Rough figures, taken from calculations and perturbed at random.

With approximate DFT-r2SCAN, the total energy with the impurity replacing Si in the first atomic layer of Si minus that with it at the main interface site for B in place of Ge or Si at the interface of Si0.5Ge0.5 on Si(110) (1.19×10¹⁴ per cm²) (remark: the alloy is an ordered stand-in) is 0.06 eV.
If approximate DFT-r2SCAN is used for interstitial Li at the Ge/Si<sub>0.25</sub>Ge<sub>0.75</sub>(001) interface (1.59×10¹⁴ atoms/cm²) (remark: the alloy is an ordered stand-in), the resulting ΔE (interstitial in Ge bulk minus main interface site) is 0.04 eV.
Checked the approximate DFT-r2SCAN E<sub>b</sub> (solute–vacancy, positive = attractive) for nickel-vacancy-assisted migration of nickel-site silicon in Ni and got about 0.13 eV.
The approximate DFT-r2SCAN number for the segregation energy at the most favorable site of the Pt(K) alloy at 800 K is about -2.34 eV.
With approximate DFT-HSE06, the pairing energy for Mg<sub>Ga</sub><sup>-</sup> + V<sub>N</sub><sup>+</sup> ⇌ (Mg<sub>Ga</sub>–V<sub>N</sub>)<sup>0</sup> (energy cost of separating the pair) for a complex of a missing nitrogen atom and magnesium replacing gallium in GaN is 0.84 eV.
With the approximate DFT-HSE06 functional, the pairing energy for N<sub>O</sub><sup>0</sup> + V<sub>O</sub><sup>2+</sup> ⇌ (N<sub>O</sub>–V<sub>O</sub>)<sup>2+</sup> (energy cost of separating the pair) for N on O's site next to a vacancy of O in rutile GeO2 (P42/mnm) works out to 0.7 eV.
The entry for B substituting for Si in plane 3 (site 2, 4 Si neighbors) at the a-Ti<sub>0.50</sub>Si<sub>0.50</sub>/Si interface, sample 22 records the approximate HSE06 (Ansatz, unrelaxed) segregation energy E<sub>seg</sub> from the bulk as about -0.60 eV.
The interface segregation energy with respect to a bulk-like site in AlN for Cu_i at the AlN/GaN(0001) heterointerface (2.85×10¹⁴ atoms/cm²), according to approximate DFT-r2SCAN, is -0.7 eV.
At the approximate PBE0 level, the (4-/3-) level relative to the valence band maximum for a complex of a missing zinc atom and a missing zinc atom in ZnO (remark: v_Zn–v_Zn(-4) may not be converged) is 2.16 eV.
For interstitial zinc (Zn<sub>i</sub>) diffusion in hexagonal La<sub>2</sub>O<sub>3</sub> (q=+2) (remark: The lowest form's or the saddle's largest moves, in the smaller cell and then in HSE06, add up to over 0.8 Å, so HSE06's value is less sure), approximate DFT-r2SCAN gives the upper bound to the energy barrier for migration in three dimensions as about 2.2 eV.
The approximate DFT-HSE06 number for the migration barrier within the (0 0 1) plane of interstitial palladium (Pd<sub>i</sub>) diffusion in hexagonal BN (q=0) is 0.25 eV.
The approximate DFT-r2SCAN value of the E(d = 4.44 Å) − E(nearest pair) for q = +2 (lowest found) for Cl on S's site next to F on S's site in 2H-MoS2 (P63/mmc) (remark: Cl_S–F_S(+2) has its parts in two layers) is 0.23 eV.
Note on S on N's site next to Si on B's site in BN (F-43m): pairing energy for E<sub>F</sub> at the CBM (energy cost of separating the pair) with approximate DFT-HSE06 is 0.5 eV.
In the case of Mg in place of Ge or Si at the interface of Ge on Si0.25Ge0.75(001) (1.59×10¹⁴ per cm²) (remark: the alloy is an ordered stand-in), the energy change on moving the impurity from the main interface site to a substitutional site in the second atomic layer of Ge from approximate DFT-r2SCAN is about 0.0 eV.
